Rough figures, taken from calculations and perturbed at random

approximate HSE06 run on zinc-blende GaAs, complex of interstitial H and Se at a site normally held by As at nearest-neighbour separation finished: CBM-referenced depth of ε(+2/0) = 1.16 eV
approximate HSE06 run on Si2N2O [Cmc21], C on N's site next to a vacancy of N (remark: C_N–v_N(+1) can rearrange into a lower defect; C_N–v_N(0) can rearrange into a lower defect; C_N–v_N can rearrange into a lower defect) finished: CBM-referenced depth of ε(+1/0) = 5.14 eV
approximate HSE06 run on romarchite (SnO), Ga on Sn's site finished: transition level below conduction band (+1/0) = 0.16 eV
approximate HSE06 run on wurtzite AlN [P63mc], N vacancy (remark: at or just beyond a band edge in HSE06) finished: ε(-2/-3) measured down from the conduction band edge = -0.19 eV